Surrogate-model predictions

Cu2SnTe3 (101) [Imm2] covered by copper (111) [Fm-3m]; ML-predicted r2SCAN+rVV10; work of separation 1.52 J/m^2
R-3m CuGaO2(01-12) on R3m Sb2TeSe2(0001); ML-predicted r2SCAN+rVV10; work of separation 0.4 J/m^2
CuRhO2 (01-12) [R-3m] covered by tantalum nitride (10-10) [P-62m]; ML-predicted r2SCAN+rVV10 (remark: this method failed a lab check: work of separation); work of separation 3.28 J/m^2
Sr3P4 (010) [Fdd2] covered by CaCd2Sb2 (01-11) [P-3m1]; ML-predicted r2SCAN+rVV10; work of separation 0.51 J/m^2
AlInAs2 (100) [P-4m2] [zincblende (110)] covered by Ba3Nb2O8 (01-12) [R-3m]; ML-predicted r2SCAN+rVV10; work of separation 1.43 J/m^2
titanium (10-11) [P6_3/mmc] covered by diniobium carbide (100) [Pnma]; ML-predicted r2SCAN+rVV10; work of separation 4.37 J/m^2
Cs2P3 (111) [Fmmm] covered by rubidium calcium fluoride (110) [Pm-3m]; ML-predicted r2SCAN+rVV10; work of separation 0.43 J/m^2
ScRh3 (110) [Pm-3m] covered by Cu6Sn5 (110) [C2/c]; ML-predicted r2SCAN+rVV10; work of separation 3.61 J/m^2